* CsBaF$_{3}$ (Pm-3m, No. 221): ML-HSE06 high-frequency dielectric constant 2.10
* Ba$_{2}$Si$_{3}$S$_{8}$ (I4/m, No. 87): ML-r2SCAN0 high-frequency dielectric constant 4.08